Crystal  Method  Result
tetragonal ThOTe (001)/orthorhombic perovskite NaMgF$_{3}$ (010) heterojunction  ML-r2SCAN+rVV10 with HSE06 band edges  VBM of ThOTe relative to NaMgF$_{3}$ 4.09 eV
cubic AgCl (100)/orthorhombic Sr$_{2}$Sn (001) heterojunction  ML-r2SCAN+rVV10 with HSE06 band edges  VBM of AgCl relative to Sr$_{2}$Sn -2.19 eV
tetragonal Zr$_{3}$GeO$_{8}$ (001)/cubic MgS (100) heterojunction  ML-r2SCAN+rVV10 with HSE06 band edges  VBM of Zr$_{3}$GeO$_{8}$ relative to MgS -2.33 eV
F-43m SiGe(110) on F-43m TiCoSb(110)  ML-r2SCAN+rVV10 with HSE06 band edges  VBM of SiGe relative to TiCoSb 0.61 eV